Formula & Functional & Remark & Result \\
\hline
β-(Al0.75Ga0.25)2O3/β-Al1.25In0.5Ga0.25O3 heterojunction, pseudomorphic on β-Ga2O3(010) & an ML model of a dielectric-dependent hybrid + SOC & this method failed a lab check & CBM of β-Al1.25In0.5Ga0.25O3 relative to β-Al1.5Ga0.5O3 -1.08 eV \\
PbHfO3/PbZr0.75Hf0.25O3 heterojunction, pseudomorphic on Ba0.5Ca0.5Hf0.75Ge0.25O3(001) & an ML model of a dielectric-dependent hybrid + SOC & this method failed a lab check & CBM of PbZr0.75Hf0.25O3 relative to PbHfO3 -0.15 eV \\
Sr0.5Ca0.5Zr0.75Sn0.25O3/PbTiO3 on SrHf0.75Ti0.25O3(001) & an ML model of a dielectric-dependent hybrid + SOC & this method failed a lab check & CBM of PbTiO3 relative to Sr0.5Ca0.5Zr0.75Sn0.25O3 -2.34 eV \\
β-Al0.75In0.25GaO3/β-Al0.5In0.25Ga1.25O3 on β-Al0.75Ga1.25O3(001) & an ML model of a dielectric-dependent hybrid + SOC & this method failed a lab check & CBM of β-Al0.5In0.25Ga1.25O3 relative to β-Al0.75In0.25GaO3 -0.25 eV \\
Sr0.5Pb0.5TiO3/Y0.5Bi0.5Sc0.25Lu0.75O3 heterojunction, pseudomorphic on PbSnO3(001) & an ML model of a dielectric-dependent hybrid + SOC & this method failed a lab check & CBM of Y0.5Bi0.5Sc0.25Lu0.75O3 relative to Sr0.5Pb0.5TiO3 1.60 eV \\
K0.5Na0.5TaO3/La0.5Y0.5ScO3 on Ba0.5Pb0.5TiO3(001) & an ML model of a dielectric-dependent hybrid + SOC & this method failed a lab check & CBM of La0.5Y0.5ScO3 relative to K0.5Na0.5TaO3 2.60 eV \\
PbTiO3/LaAlO3 on NaSbO3(001) & an ML model of a dielectric-dependent hybrid + SOC & this method failed a lab check & CBM of LaAlO3 relative to PbTiO3 1.95 eV \\
NaTaO3/Ba0.5Pb0.5Zr0.5Sn0.5O3 on PbTiO3(001) & an ML model of a dielectric-dependent hybrid + SOC & this method failed a lab check & CBM of Ba0.5Pb0.5Zr0.5Sn0.5O3 relative to NaTaO3 0.61 eV \\
β-AlGaO3/β-Al0.75In0.25GaO3 heterojunction, pseudomorphic on β-Al0.5In0.25Ga1.25O3(−201) & an ML model of a dielectric-dependent hybrid + SOC & this method failed a lab check & CBM of β-Al0.75In0.25GaO3 relative to β-AlGaO3 -0.26 eV \\
NaTaO3/NaNbO3 on NaNbO3(001) & an ML model of a dielectric-dependent hybrid + SOC & this method failed a lab check & CBM of NaNbO3 relative to NaTaO3 -0.77 eV \\
β-AlIn0.25Ga0.75O3/β-Ga2O3 heterojunction, pseudomorphic on β-AlIn0.5Ga0.5O3(001) & an ML model of a dielectric-dependent hybrid + SOC & this method failed a lab check & CBM of β-Ga2O3 relative to β-AlIn0.25Ga0.75O3 -0.54 eV \\
NaNbO3/CaSnO3 heterojunction, pseudomorphic on Ca0.5Pb0.5Sn0.5Ti0.5O3(001) & an ML model of a dielectric-dependent hybrid + SOC & this method failed a lab check & CBM of CaSnO3 relative to NaNbO3 0.91 eV \\
β-AlGaO3/β-Al0.75Ga1.25O3 on β-AlIn0.25Ga0.75O3(010) & an ML model of a dielectric-dependent hybrid + SOC & this method failed a lab check & CBM of β-Al0.75Ga1.25O3 relative to β-AlGaO3 -0.32 eV \\
KNbO3/PbHfO3 on Sr0.5Ca0.5HfO3(001) & an ML model of a dielectric-dependent hybrid + SOC & this method failed a lab check & CBM of PbHfO3 relative to KNbO3 1.11 eV \\
β-Al0.5In0.5GaO3/β-Ga2O3 heterojunction, pseudomorphic on β-Ga2O3(−201) & an ML model of a dielectric-dependent hybrid + SOC & this method failed a lab check & CBM of β-Ga2O3 relative to β-Al0.5In0.5GaO3 -0.10 eV \\
KTa0.75Nb0.25O3/Ba0.5Ca0.5TiO3 heterojunction, pseudomorphic on BaTiO3(001) & an ML model of a dielectric-dependent hybrid + SOC & this method failed a lab check & CBM of Ba0.5Ca0.5TiO3 relative to KTa0.75Nb0.25O3 0.13 eV \\